Compound; Symmetry; Theory; Remark; Result
ScMnSbO6; P312; ML-HSE06 hybrid DFT; -; electronic permittivity 4.76
ZrNiP; Pnma; ML-r2SCAN meta-GGA; -; mean linear thermal expansion at 300 K 9.6 ppm/K
amorphous Si0.88Te0.12O2; -; ML-r2SCAN+rVV10; a learned potential made the glass; density 2.66 g/cm³
In4GeSbPSe; P-1; ML-HSE06 hybrid DFT; -; estimated band gap 0.44 eV